Estimates, from a fitted model

Columns: ML-estimated modulus of rigidity [gigapascals]; ML-estimated T_m [K]; ML-estimated volume per atom [Å³]; ML-estimated Debye temperature [kelvin]
Zr2.36Cu2Sn0.64 = 49.0 1493 18.19 300